Compound	Space group	Method	Result
Cr(BF₄)F₂	No. 4	ML-r2SCAN, quasi-harmonic to first order	r2SCAN-calculated average linear thermal expansivity at T = 300 K 22.0 ppm/K
Ba₆Y₃Cu₉O₂₀	No. 47	ML-r2SCAN, quasi-harmonic to first order	r2SCAN-calculated average linear thermal expansivity at T = 300 K 13.6 ppm/K
Mo3Ir4Au	P4/mmm	ML-r2SCAN, quasi-harmonic to first order	r2SCAN-calculated average linear thermal expansivity at T = 300 K 7.5 ppm/K
B₃Th₃PaO₁₃	No. 5	ML-r2SCAN, quasi-harmonic to first order	r2SCAN-calculated average linear thermal expansivity at T = 300 K 6.6 ppm/K
Fe3Ge2Ir2	R-3m	ML-r2SCAN, quasi-harmonic to first order	r2SCAN-calculated average linear thermal expansivity at T = 300 K 11.7 ppm/K
Sc₃Hf₃MnSb₂	No. 38	ML-r2SCAN, quasi-harmonic to first order	r2SCAN-calculated average linear thermal expansivity at T = 300 K 10.1 ppm/K
CrMnSi₂	No. 4	ML-r2SCAN, quasi-harmonic to first order	r2SCAN-calculated average linear thermal expansivity at T = 300 K 9.7 ppm/K
Y₈Te₄Se₃N	No. 12	ML-r2SCAN, quasi-harmonic to first order	r2SCAN-calculated average linear thermal expansivity at T = 300 K 12.2 ppm/K
AgTi₂(PO₄)₃	No. 167	ML-r2SCAN	mean linear CTE at 300 K 2.4 ppm/K
Ba₅Ru₆	No. 65	ML-r2SCAN	mean linear CTE at 300 K 12.7 ppm/K
LaYCr₂Co₂	No. 131	ML-r2SCAN	mean linear CTE at 300 K 10.9 ppm/K
PtRuGa	No. 129	ML-r2SCAN	mean linear CTE at 300 K 10.0 ppm/K
Hg₃NiSe₄	No. 121	ML-r2SCAN, quasi-harmonic to first order	r2SCAN-calculated average linear thermal expansivity at T = 300 K 5.6 ppm/K
Ca4PtO6	R-3c	ML-r2SCAN, quasi-harmonic to first order	r2SCAN-calculated average linear thermal expansivity at T = 300 K 12.2 ppm/K
Ca₂Pd₃Au₃	No. 47	ML-r2SCAN, quasi-harmonic to first order	r2SCAN-calculated average linear thermal expansivity at T = 300 K 16.4 ppm/K
Er6SeS2O6	P4/nbm	ML-r2SCAN	mean linear CTE at 300 K 10.8 ppm/K
Si₄Ge₃As₄Ru₄Au₃	No. 2	ML-r2SCAN, quasi-harmonic to first order	r2SCAN-calculated average linear thermal expansivity at T = 300 K 8.5 ppm/K
SmYNiN2	Pnma	ML-r2SCAN, quasi-harmonic to first order	r2SCAN-calculated average linear thermal expansivity at T = 300 K 8.4 ppm/K
GaAl₃P₄	No. 215	ML-r2SCAN+rVV10	mean linear CTE at 300 K 3.7 ppm/K
HoGaO₃	No. 167	ML-r2SCAN, quasi-harmonic to first order	r2SCAN-calculated average linear thermal expansivity at T = 300 K 8.4 ppm/K
Sc₂TiO₅	No. 59	ML-r2SCAN	mean linear CTE at 300 K 6.2 ppm/K
Sr2WO4S	Cm	ML-r2SCAN, quasi-harmonic to first order	r2SCAN-calculated average linear thermal expansivity at T = 300 K 11.6 ppm/K
Be₂GaPN₄	No. 121	ML-r2SCAN	mean linear CTE at 300 K 3.6 ppm/K
Ti₃S₃N₂	No. 63	ML-r2SCAN, quasi-harmonic to first order	r2SCAN-calculated average linear thermal expansivity at T = 300 K 9.8 ppm/K
NdBO₃	No. 62	ML-r2SCAN, quasi-harmonic to first order	r2SCAN-calculated average linear thermal expansivity at T = 300 K 11.4 ppm/K
BeAl7InSi2Sb10	P-1	ML-r2SCAN+rVV10, quasi-harmonic to first order	r2SCAN-calculated average linear thermal expansivity at T = 300 K 4.8 ppm/K
Ge₂TaC₃	No. 71	ML-r2SCAN, quasi-harmonic to first order	r2SCAN-calculated average linear thermal expansivity at T = 300 K 7.3 ppm/K
Ba₃Sr₂In₂₃Au₁₂	No. 59	ML-r2SCAN, quasi-harmonic to first order	r2SCAN-calculated average linear thermal expansivity at T = 300 K 16.6 ppm/K
Ca₂ZnGeAs₄	No. 98	ML-r2SCAN+rVV10	mean linear CTE at 300 K 15.2 ppm/K
KSrBi	Pnma	ML-r2SCAN, quasi-harmonic to first order	r2SCAN-calculated average linear thermal expansivity at T = 300 K 20.5 ppm/K
NbAsO₄	No. 141	ML-r2SCAN, quasi-harmonic to first order	r2SCAN-calculated average linear thermal expansivity at T = 300 K 5.4 ppm/K
LaPdP	No. 194	ML-r2SCAN, quasi-harmonic to first order	r2SCAN-calculated average linear thermal expansivity at T = 300 K 10.6 ppm/K